## amorphous Ba0.54La0.29Nb0.17O1.4
ML-r2SCAN+rVV10 results
remark: a learned potential made the glass
mass density: 5.51 g/cc

## RbH2VSe2 (Pnma)
ML-DFT-r2SCAN results
remark: without LO-TO splitting
ω_max(Γ): 1911 cm^-1

## AgMg(110) coating on Ta2O5(100)
ML-r2SCAN+rVV10 with HSE06 band edges results
n-type Schottky barrier height: 0.46 eV

## BaZn2Al2 (I4/mmm)
ML-DFT-r2SCAN results
Drude plasma frequency: 5.35 eV